Neural-network predictions for real and hypothetical materials (not calculations):

amorphous magnesium silicon tantalum aluminum oxide (Mg$_{0.4}$Si$_{0.35}$Ta$_{0.12}$Al$_{0.13}$O$_{1.595}$) / ML-HSE (remark: a learned potential made the glass) / estimated E$_{g}$ (with band tails) 5.3 eV
amorphous magnesium silicon aluminum oxide (Mg$_{0.44}$Si$_{0.36}$Al$_{0.2}$O$_{1.46}$) / ML-HSE (remark: a learned potential made the glass) / estimated E$_{g}$ (with band tails) 5.3 eV